At the ML-r2SCAN+SOC level, KTlCu₂Br₄ [I222, #23] shows a conduction spin splitting of 148.8 meV. At the ML-r2SCAN+SOC level, C₁₀H₈N₂O₄ [P2₁, #4] shows a conduction spin splitting of 0.0 meV. At the ML-r2SCAN+SOC level, K₃La₂YPtO₈ [Cm, #8] shows a conduction spin splitting of 5.7 meV. According to ML-r2SCAN+SOC, Rb2KF3 [C2/m] has a conduction spin splitting of 0.0 meV.